{"compound": "AuNb₂Ta(010) surface", "space_group": "#65", "method": "ML-RPBE", "RPBE adsorption energy of OH [eV]": -1.22}
{"compound": "Ca₂Ga₃Ge", "space_group": "#25", "method": "ML-r2SCAN meta-GGA", "compression modulus [GPa]": 55}
{"compound": "CaNH (calcium imide)", "space_group": "#62", "system": "V_N, defect formation energy minimized over growth conditions", "method": "ML-r2SCAN with HSE06 band edges", "remark": "further charges may be stable", "defect formation energy at mid-gap [eV]": 0.41}
{"compound": "hexagonal ZnS(101̄0) [4H polytype]/HgCdTe₂(001) [zincblende (100)] heterostructure", "method": "ML-r2SCAN+rVV10 with HSE06 band edges", "valence band offset ΔE_v (positive if lower in HgCdTe₂) [eV]": -1.19}
{"compound": "FeCo₂Ga–3C-SiC(110) interface", "method": "ML-r2SCAN meta-GGA", "interfacial energy [J m-2]": 3.03}
{"compound": "Mo₂Nb₂O₁₅Se₂", "space_group": "#21", "method": "ML-r2SCAN meta-GGA", "ε_s": 22.6}
{"compound": "NbIr–β-Ga₂O₃(100) interface", "method": "ML-r2SCAN meta-GGA", "interfacial energy [J m-2]": 0.29}
{"compound": "CdTe₄Zn₃", "space_group": "#121", "system": "Znᵢ", "method": "ML-HSE06 hybrid DFT", "remark": "further charges may be stable", "(1+/0) charge transition level above the VBM [eV]": 1.43}